Machine-learning estimates, not calculations

* Ti5Te4(110) with a cubic La(100) overlayer: ML-predicted r²SCAN+rVV10 interface separation energy 1.63 J m⁻²
* YB12(111) with an Au(111) overlayer: ML-predicted r²SCAN+rVV10 interface separation energy 2.58 J m⁻²
* MgBe2N2(0001) with a FeSn(0001) overlayer: ML-predicted r²SCAN+rVV10 (remark: this method failed a lab check: work of separation) interface separation energy 1.12 J m⁻²
* Ti2C(111) with a Ti8C5(0001) overlayer: ML-predicted r²SCAN+rVV10 interface separation energy 6.51 J m⁻²
* ZnAl2O4(100) with a ThRh3(100) overlayer: ML-predicted r²SCAN+rVV10 (remark: this method failed a lab check: work of separation) interface separation energy 2.55 J m⁻²
* CaF2(110) with a K2O(110) overlayer: ML-predicted r²SCAN+rVV10 interface separation energy 0.89 J m⁻²
* HfSe3(101) with an YGe3(010) overlayer: ML-predicted r²SCAN+rVV10 (remark: this method failed a lab check: work of separation) interface separation energy 3 J m⁻²
* Bi(0001)/Na2O(111) (antifluorite structure): ML-predicted r²SCAN+rVV10 (remark: this method failed a lab check: a work of adhesion's change between two substrates) work of interfacial separation per unit area 0.32 J m⁻²
* β-W(100) with a Ti(0001) overlayer: ML-predicted r²SCAN+rVV10 interface separation energy 5.47 J m⁻²
* UO2F2(0001) with a CaMg2Bi2(0001) overlayer: ML-predicted r²SCAN+rVV10 interface separation energy 0.78 J m⁻²
* LuPd(100) with a V(100) overlayer: ML-predicted r²SCAN+rVV10 interface separation energy 3.47 J m⁻²
* Ti4O5(100) with an Y5Si3(10-10) overlayer: ML-predicted r²SCAN+rVV10 interface separation energy 2.38 J m⁻²
* Fm-3m K2SnCl6(110) on Fm-3m LiBr(100): ML-predicted r²SCAN+rVV10 interface separation energy 0.15 J m⁻²
* CuPd(110)/TiSi2(001) (C54 structure): ML-predicted r²SCAN+rVV10 (remark: this method has passed no lab check, and failed one on pairs that react) work of interfacial separation per unit area 3.77 J m⁻²
* Al3Sc(111)/LiYF4(112) (scheelite structure): ML-predicted r²SCAN+rVV10 (remark: this method failed a lab check: a work of adhesion's change between two substrates) work of interfacial separation per unit area 0.49 J m⁻²
* Pm-3m RuAl(100) on I41/a BaAu2O4(110): ML-predicted r²SCAN+rVV10 (remark: this method failed a lab check: work of separation) interface separation energy 3.51 J m⁻²
* Ca2SiO4(110) with a Sr(10-11) overlayer: ML-predicted r²SCAN+rVV10 (remark: this method failed a lab check: work of separation) interface separation energy 0.66 J m⁻²
* Ag(001) on GeO2(101) (rutile structure): ML-predicted r²SCAN+rVV10 (remark: this method failed a lab check: a work of adhesion's change between two substrates) work of interfacial separation per unit area 1.22 J m⁻²
* P6/mmm LaGa2(0001) on P-6m2 MoC(11-20): ML-predicted r²SCAN+rVV10 interface separation energy 2.77 J m⁻²
* AlSb(110) with a Nb3Te(110) overlayer: ML-predicted r²SCAN+rVV10 (remark: this method failed a lab check: work of separation) interface separation energy 2.99 J m⁻²
* RbLuS2(0001) with a CoB(001) overlayer: ML-predicted r²SCAN+rVV10 (remark: this method failed a lab check: work of separation) interface separation energy 0.48 J m⁻²
* K3As(0001) with a NiMnSb(100) overlayer: ML-predicted r²SCAN+rVV10 (remark: this method failed a lab check: work of separation) interface separation energy 0.98 J m⁻²
* LiCoO2(10-14) with a Ca4As2O(001) overlayer: ML-predicted r²SCAN+rVV10 interface separation energy 0.96 J m⁻²
* R-3m NiBr2(0001) on Pnnm FeSe2(010): ML-predicted r²SCAN+rVV10 interface separation energy 0.25 J m⁻²
* PtSe2(0001) with a Co2Si(001) overlayer: ML-predicted r²SCAN+rVV10 interface separation energy 1.34 J m⁻²
* P63mc InN(0001)A on R-3m Ca2PI(0001): ML-predicted r²SCAN+rVV10 interface separation energy 0.56 J m⁻²
* Ca(100) with a TbMg(100) overlayer: ML-predicted r²SCAN+rVV10 interface separation energy 1.64 J m⁻²
* bcc W(100) with a HfTe2(0001) overlayer: ML-predicted r²SCAN+rVV10 interface separation energy 1.8 J m⁻²
* AlInN2(110) [wurtzite (10-10)] with a Pd2Si(10-10) overlayer: ML-predicted r²SCAN+rVV10 (remark: this method failed a lab check: work of separation) interface separation energy 2.34 J m⁻²
* Pd7Se4(100) with an Ir(100) overlayer: ML-predicted r²SCAN+rVV10 interface separation energy 3.48 J m⁻²
* Na2PtO2(011) with a K2S(111) overlayer: ML-predicted r²SCAN+rVV10 interface separation energy 0.5 J m⁻²
* YB2(11-20) with a ZrSi2(021) overlayer: ML-predicted r²SCAN+rVV10 interface separation energy 2.66 J m⁻²